Approximate values: calculated results with some random noise added.

The predicted work of interfacial separation for CaMg2As2(0001)/LuNbO4(010), using approximate r2SCAN+rVV10, is 0.5 J m⁻².
Density functional theory with approximate r2SCAN+rVV10 puts the work of interfacial separation for P63/mmc Cr2AlC(10-10) on P42/mnm RuO2(100) at 2.7 J m⁻².
The approximate r2SCAN+rVV10 functional places the work of separation (WoS) for Ni(001) on ZrO2(001) (tetragonal zirconia structure) (remark: this method failed a lab check: a work of adhesion's change between two substrates) at about 1.7 J m⁻².
Property: work of separation (WoS); system: Co(0001) deposited on MgSiN2(100) (remark: this method failed its lab check); approximate r2SCAN+rVV10 value: 1.8 J m⁻².
